# A fitted model's guesses for real and hypothetical materials

Compound & Symmetry & Functional & Remark & Result \\
\hline
amorphous silicon titanium oxide (Ti/(Si+Ti) = 0.36) & - & ML-r²SCAN+rVV10 & a learned potential made the glass & Young's modulus 65 GPa \\
cubic Co1 In1 Ru1 Sc1 & F-43m, #216 & ML-r2SCAN meta-GGA & - & plasma frequency 3.0 eV \\
Ge$_{1-x}$Sn$_x$ (x = 0.03125)/In$_{0.5625}$Ga$_{0.4375}$As$_{0.0625}$P$_{0.9375}$, coherently strained to (001)-oriented AlP & - & ML-HSE06 + spin-orbit coupling & this method failed a lab check & electron barrier from the first layer into the second 0.1 eV \\
1L-h-BN/Mg(0001) & - & ML-r²SCAN+rVV10 with HSE06 band edges & this method failed a lab check & electron barrier 2.5 eV \\
CaCoF5 & C2/c & ML-r²SCAN+U and HSE06 & - & static dielectric constant 7 \\
ZnTe(10-10) (P6$_3$mc) with an AlInAs$_2$(001) (P-4m2) [zincblende (100)] overlayer & - & ML-r²SCAN+rVV10 & this method failed a lab check & work of separation 0.6 J/m² \\
tetragonal Ge2 Ir1 Y2 & P4/mbm, #127 & ML-r2SCAN meta-GGA & - & bulk modulus 115 GPa \\
monolayer PdSe2 on Td-WTe2 & - & ML-r²SCAN+rVV10 & - & unrelaxed work of separation 0.3 J/m² \\